According to ML-r²SCAN+rVV10 with HSE06 band edges, Al3Sc(111) on Nb2O5(111) (B-type pentoxide structure) has an n-type Schottky barrier of 0.29 eV.
At the ML-r²SCAN+rVV10 with HSE06 band edges level, Ag(111) deposited on rutile-type GeO2(100) shows an n-type Schottky barrier of -0.31 eV.
At the ML-r²SCAN+rVV10 with HSE06 band edges level, Pt3Sn(111) on Sr-ended SrHfO3(101) (orthorhombic perovskite structure) shows an n-type Schottky barrier of 2.94 eV.
According to ML-r²SCAN+rVV10 with HSE06 band edges, Rh(111) deposited on corundum-type Al2O3(11−20) has an n-type Schottky barrier of 3.72 eV.
At the ML-r²SCAN+rVV10 with HSE06 band edges level, Cr(110) on NaF(001) (rock salt structure) shows an n-type Schottky barrier of 3.02 eV.
According to ML-r²SCAN+rVV10 with HSE06 band edges, Cd(0001) deposited on Bi2O3(010) has an n-type Schottky barrier of 1.03 eV.
According to ML-r²SCAN+rVV10 with HSE06 band edges, Tl(0001) deposited on YTaO4(010) has an n-type Schottky barrier of 0.89 eV.
According to ML-r²SCAN+rVV10 with HSE06 band edges, Ag(001) on NaTaO3(120) (orthorhombic perovskite structure) has an n-type Schottky barrier of 0.04 eV.
According to ML-r²SCAN+rVV10 with HSE06 band edges, Ir(001) deposited on LaAlO3(11−20) has an n-type Schottky barrier of 2.15 eV.
At the ML-r²SCAN+rVV10 with HSE06 band edges level, Ca(111) on MgTiO3(10−14) (ilmenite structure) shows an n-type Schottky barrier of 0.62 eV.
According to ML-r²SCAN+rVV10 with HSE06 band edges, CuAu(101) on BeAl2O4(101) (olivine structure) has an n-type Schottky barrier of 4.99 eV.
At the ML-r²SCAN+rVV10 with HSE06 band edges level, Pd(001) deposited on ZnTiO3(10−14) shows an n-type Schottky barrier of 1.86 eV.
At the ML-r²SCAN+rVV10 with HSE06 band edges level, Ir(001) on NaCl(001) (rock salt structure) shows an n-type Schottky barrier of 3.17 eV.
According to ML-r²SCAN+rVV10 with HSE06 band edges, Pt3Sn(111) deposited on baddeleyite-type ZrO2(−111) has an n-type Schottky barrier of 2.02 eV.
According to ML-r²SCAN+rVV10 with HSE06 band edges, Al3Sc(111) on Zr-ended SrZrO3(101) (orthorhombic perovskite structure) has an n-type Schottky barrier of 1.44 eV.
According to ML-r²SCAN+rVV10 with HSE06 band edges, Zn(0001) deposited on CaF2(110) has an n-type Schottky barrier of 4.07 eV.
At the ML-r²SCAN+rVV10 with HSE06 band edges level, RuAl(110) on HfSiO4(100) (zircon structure) shows an n-type Schottky barrier of 2.71 eV.
At the ML-r²SCAN+rVV10 with HSE06 band edges level, TiAl(101) deposited on SrO(001) shows an n-type Schottky barrier of 1.02 eV.
According to ML-r²SCAN+rVV10 with HSE06 band edges, Au(111) on BaF2(111) (fluorite structure) has an n-type Schottky barrier of 4.52 eV.
According to ML-r²SCAN+rVV10 with HSE06 band edges, Au(111) deposited on AlN(10−10) has an n-type Schottky barrier of 3.37 eV.
At the ML-r²SCAN+rVV10 with HSE06 band edges level, Sn(100) deposited on LaOBr(001) shows an n-type Schottky barrier of 1.50 eV.
According to ML-r²SCAN+rVV10 with HSE06 band edges, Ta(110) deposited on MgCO3(10−14) has an n-type Schottky barrier of 2.25 eV.
According to ML-r²SCAN+rVV10 with HSE06 band edges, Sn(100) on BaO(001) (rock salt structure) has an n-type Schottky barrier of 0.98 eV.
At the ML-r²SCAN+rVV10 with HSE06 band edges level, Zn(0001) on LaInO3(010) (orthorhombic perovskite structure) shows an n-type Schottky barrier of 1.53 eV.